## silicon diselenide (P2$_{1}$/c), point defect Al$_\text{Si}$
ML-r²SCAN+rVV10 with HSE06 band edges results
remark: further charges may be stable
trap level E$_{t}$ − E$_{v}$ (0/-1): 0.83 eV

## Rb2Bi4Se7 (P21/m), Se vacancy
ML-DD-RSH-CAM results
remark: further charges may be stable
trap level E$_{t}$ − E$_{v}$ (0/-1): 1.40 eV

## Mo2SeS3 (P3m1), N on S's site
ML-r²SCAN+rVV10 with HSE06 band edges results
remark: further charges may be stable
trap level E$_{t}$ − E$_{v}$ (0/-1): 0.19 eV

## orthorhombic perovskite yttrium scandate, point defect Mg$_\text{Sc}$
ML-r²SCAN with HSE06 band edges results
remark: further charges may be stable
trap level E$_{t}$ − E$_{v}$ (0/-1): 0.78 eV

## TlCu$_{7}$Ga$_{8}$O$_{16}$ (P1), point defect Cr$_\text{Tl}$
ML-HSE06 hybrid DFT results
remark: further charges may be stable
trap level E$_{t}$ − E$_{v}$ (0/-1): 2.03 eV

## Th$_{3}$ZrO$_{8}$ (R$\bar{3}$m), point defect V$_\text{O}$
ML-r²SCAN with HSE06 band edges results
remark: further charges may be stable
trap level E$_{t}$ − E$_{v}$ (0/-1): 4.95 eV

## calcium magnesium oxide (P4/n), point defect O$_\text{i}$
ML-r²SCAN with HSE06 band edges results
remark: further charges may be stable
trap level E$_{t}$ − E$_{v}$ (0/-1): 2.54 eV

## Fe2TiSi (Fm-3m), In on Si's site
ML-r²SCAN with HSE06 band edges results
remark: further charges may be stable
trap level E$_{t}$ − E$_{v}$ (0/-1): 0.04 eV

## C$_{6}$H$_{12}$PN$_{3}$ (R3m), point defect P$_\text{N}$
ML-r²SCAN with HSE06 band edges results
remark: further charges may be stable
trap level E$_{t}$ − E$_{v}$ (0/-1): 4.38 eV

## SrSeO3 (P21/m), F on O's site
ML-r²SCAN with HSE06 band edges results
remark: further charges may be stable
trap level E$_{t}$ − E$_{v}$ (0/-1): 2.93 eV

## CaSnF$_{6}$ (R$\bar{3}$), point defect Ni$_\text{Sn}$
ML-HSE06 hybrid DFT results
remark: further charges may be stable
trap level E$_{t}$ − E$_{v}$ (0/-1): 3.53 eV

## gallium(III) oxide (C2/m), point defect Sn$_\text{Ga}$
ML-r²SCAN with HSE06 band edges results
remark: further charges may be stable
trap level E$_{t}$ − E$_{v}$ (0/-1): 4.18 eV

## Sr$_{5}$Mo$_{2}$N$_{7}$ (P$\bar{1}$), point defect Mn$_\text{N}$
ML-r²SCAN with HSE06 band edges results
remark: further charges may be stable
trap level E$_{t}$ − E$_{v}$ (0/-1): 1.36 eV

## BaSr2AlO4F (I4/mcm), O vacancy
ML-HSE06 hybrid DFT results
remark: further charges may be stable
trap level E$_{t}$ − E$_{v}$ (0/-1): 6.06 eV

## Cs$_{2}$NaAs$_{7}$ (P2$_{1}$/c), point defect Si$_\text{As}$
ML-r²SCAN+rVV10 with HSE06 band edges results
remark: further charges may be stable
trap level E$_{t}$ − E$_{v}$ (0/-1): 0.60 eV

## InSb (P63mc), Ga on Sb's site
ML-r²SCAN+rVV10 with HSE06 band edges results
remark: further charges may be stable
trap level E$_{t}$ − E$_{v}$ (0/-1): 0.08 eV

## KLi4NbO5 (P-1), interstitial O
ML-r²SCAN with HSE06 band edges results
remark: further charges may be stable
trap level E$_{t}$ − E$_{v}$ (0/-1): 2.72 eV

## AgCuZnSnTe$_{4}$ (I$\bar{4}$), point defect Sb$_\text{Sn}$
ML-r²SCAN+rVV10 with HSE06 band edges results
remark: further charges may be stable
trap level E$_{t}$ − E$_{v}$ (0/-1): 0.43 eV

## Sr6ScAl(BO3)6 (R-3), Sn on Sr's site
ML-r²SCAN with HSE06 band edges results
remark: further charges may be stable
trap level E$_{t}$ − E$_{v}$ (0/-1): 5.32 eV

## RbLiMoO4 (Cc), O vacancy
ML-r²SCAN with HSE06 band edges results
remark: further charges may be stable
trap level E$_{t}$ − E$_{v}$ (0/-1): 5.96 eV

## zinc silicon nitride (Pna2$_{1}$), point defect Al$_\text{Si}$
ML-r²SCAN with HSE06 band edges results
remark: further charges may be stable
trap level E$_{t}$ − E$_{v}$ (0/-1): 0.71 eV

## niobium trisulfide (P$\bar{1}$), point defect N$_\text{S}$
ML-r²SCAN+rVV10 with HSE06 band edges results
remark: further charges may be stable
trap level E$_{t}$ − E$_{v}$ (0/-1): 0.94 eV

## CaSi$_{2}$O$_{5}$ (Pbam), point defect W$_\text{Si}$
ML-r²SCAN with HSE06 band edges results
remark: further charges may be stable
trap level E$_{t}$ − E$_{v}$ (0/-1): 5.71 eV

## Sr$_{2}$SnS$_{4}$ (Ama2), point defect N$_\text{S}$
ML-HSE06 hybrid DFT results
remark: further charges may be stable
trap level E$_{t}$ − E$_{v}$ (0/-1): 1.44 eV